1. Tl2HCl3 (P-1): ML-HSE06 estimated fundamental gap including spin–orbit effects 3.78 eV